A fitted model's guesses for known or invented materials.

We ran ML-r²SCAN on In2NiSi (space group Cmcm, No. 63) and found that its reflectivity at 650 nm is 65.5 %.